According to ML-HSE06 + spin-orbit coupling, the Hg₀.₅Zn₀.₅S/Ge heterojunction, (001) orientation, at the in-plane lattice constant of Ge (remark: this method failed a lab check) has a hole barrier from the first layer into the second of -1.39 eV.
According to ML-HSE06 + spin-orbit coupling, Si0.75Ge0.25/Si0.96875Ge0.03125 on Si0.75Ge0.25(001) (remark: this method failed a lab check) has a hole barrier from the first layer into the second of 0.13 eV.
At the ML-HSE06 + spin-orbit coupling level, Zn0.875Cd0.125S0.375Se0.625/InP on MgS(001) (remark: this method failed a lab check) shows a hole barrier from the first layer into the second of -0.76 eV.
According to ML-HSE06 + spin-orbit coupling, the In₀.₇₅Ga₀.₂₅As/In₀.₄₃₇₅Ga₀.₅₆₂₅Sb heterojunction, (001) orientation, at the in-plane lattice constant of In₀.₆₂₅Al₀.₃₇₅As (remark: this method failed a lab check) has a hole barrier from the first layer into the second of -0.92 eV.
At the ML-HSE06 + spin-orbit coupling level, Al0.3125Ga0.6875As0.125Sb0.875/Al0.8125Ga0.1875Sb on Zn0.75Cd0.25Se(110) (remark: this method failed a lab check) shows a hole barrier from the first layer into the second of 0.11 eV.
According to ML-HSE06 + spin-orbit coupling, the In₀.₂₅Ga₀.₇₅As₀.₂₅Sb₀.₇₅/InP₀.₅Sb₀.₅ heterojunction, (110) orientation, at the in-plane lattice constant of InAs (remark: this method failed a lab check) has a hole barrier from the first layer into the second of 0.22 eV.
At the ML-HSE06 + spin-orbit coupling level, the In₀.₅Al₀.₁₂₅Ga₀.₃₇₅P/In₀.₁₂₅Al₀.₇₅Ga₀.₁₂₅As heterojunction, (001) orientation, at the in-plane lattice constant of GaAs (remark: this method failed a lab check) shows a hole barrier from the first layer into the second of -0.20 eV.
According to ML-HSE06 + spin-orbit coupling, the GaSb/In₀.₃₇₅Ga₀.₆₂₅Sb heterojunction, (001) orientation, at the in-plane lattice constant of InAs (remark: this method failed a lab check) has a hole barrier from the first layer into the second of -0.14 eV.
According to ML-HSE06 + spin-orbit coupling, the Si₀.₅₃₁₂₅Ge₀.₄₆₈₇₅/Si₀.₆₈₇₅Ge₀.₁₈₇₅Sn₀.₁₂₅ heterojunction, (110) orientation, at the in-plane lattice constant of Si (remark: this method failed a lab check) has a hole barrier from the first layer into the second of -0.17 eV.
According to ML-HSE06 + spin-orbit coupling, the In₀.₁₂₅Ga₀.₈₇₅As/InP heterojunction, (110) orientation, at the in-plane lattice constant of InAs (remark: this method failed a lab check) has a hole barrier from the first layer into the second of 0.53 eV.
According to ML-HSE06 + spin-orbit coupling, the In₀.₆₈₇₅Ga₀.₃₁₂₅As₀.₃₇₅P₀.₆₂₅/GaAs₀.₈₇₅Sb₀.₁₂₅ heterojunction, (001) orientation, at the in-plane lattice constant of In₀.₃₇₅Ga₀.₆₂₅P (remark: this method failed a lab check) has a hole barrier from the first layer into the second of -0.33 eV.
According to ML-HSE06 + spin-orbit coupling, In0.6875Al0.3125As0.8125P0.1875/InP0.4375Sb0.5625 on GaSb(110) (remark: this method failed a lab check) has a hole barrier from the first layer into the second of -0.50 eV.
According to ML-HSE06 + spin-orbit coupling, the AlAs₀.₄₃₇₅P₀.₅₆₂₅/Al₀.₇₅Ga₀.₂₅As heterojunction, (110) orientation, at the in-plane lattice constant of GaAs (remark: this method failed a lab check) has a hole barrier from the first layer into the second of -0.34 eV.
According to ML-HSE06 + spin-orbit coupling, In0.25Ga0.75As0.8125P0.1875/GaAs0.5625Sb0.4375 on GaAs(001) (remark: this method failed a lab check) has a hole barrier from the first layer into the second of -0.59 eV.
At the ML-HSE06 + spin-orbit coupling level, Al0.75Ga0.25As/GaAs0.5P0.5 on AlP0.875Sb0.125(001) (remark: this method failed a lab check) shows a hole barrier from the first layer into the second of -0.14 eV.
According to ML-HSE06 + spin-orbit coupling, In0.5Ga0.5P/Zn0.25Mg0.75S on GaAs(001) (remark: this method failed a lab check) has a hole barrier from the first layer into the second of 1.77 eV.
At the ML-HSE06 + spin-orbit coupling level, the GaAs₀.₁₂₅Sb₀.₈₇₅/In₀.₆₂₅Al₀.₃₇₅As₀.₇₅Sb₀.₂₅ heterojunction, (110) orientation, at the in-plane lattice constant of InP (remark: this method failed a lab check) shows a hole barrier from the first layer into the second of 0.55 eV.
According to ML-HSE06 + spin-orbit coupling, the Al₀.₃₇₅Ga₀.₆₂₅As/GaAs₀.₅₆₂₅Sb₀.₄₃₇₅ heterojunction, (001) orientation, at the in-plane lattice constant of GaAs (remark: this method failed a lab check) has a hole barrier from the first layer into the second of -0.82 eV.
According to ML-HSE06 + spin-orbit coupling, the GaAs/Cd₀.₇₅Mg₀.₂₅S₀.₆₈₇₅Se₀.₃₁₂₅ heterojunction, (001) orientation, at the in-plane lattice constant of InP (remark: this method failed a lab check) has a hole barrier from the first layer into the second of 1.48 eV.
According to ML-HSE06 + spin-orbit coupling, the Zn₀.₃₇₅Mg₀.₆₂₅S/Al₀.₄₃₇₅Ga₀.₅₆₂₅As heterojunction, (110) orientation, at the in-plane lattice constant of GaAs (remark: this method failed a lab check) has a hole barrier from the first layer into the second of -2.02 eV.
According to ML-HSE06 + spin-orbit coupling, the In₀.₀₆₂₅Al₀.₁₂₅Ga₀.₈₁₂₅N/Al₀.₁₈₇₅Ga₀.₈₁₂₅N heterojunction, (0001) orientation, at the in-plane lattice constant of GaN (remark: this method failed a lab check) has a hole barrier from the first layer into the second of 0.13 eV.
According to ML-HSE06 + spin-orbit coupling, the AlSb/In₀.₅Al₀.₅As₀.₅₆₂₅Sb₀.₄₃₇₅ heterojunction, (001) orientation, at the in-plane lattice constant of In₀.₇Al₀.₃As (remark: this method failed a lab check) has a hole barrier from the first layer into the second of 0.16 eV.
According to ML-HSE06 + spin-orbit coupling, the In₀.₃₇₅Al₀.₆₂₅P/Al₀.₈₇₅Ga₀.₁₂₅As heterojunction, (110) orientation, at the in-plane lattice constant of GaAs (remark: this method failed a lab check) has a hole barrier from the first layer into the second of -0.33 eV.
At the ML-HSE06 + spin-orbit coupling level, the Hg₀.₅Zn₀.₅Te/Cd₀.₇₅Mg₀.₂₅Te heterojunction, (110) orientation, at the in-plane lattice constant of CdTe (remark: this method failed a lab check) shows a hole barrier from the first layer into the second of 0.48 eV.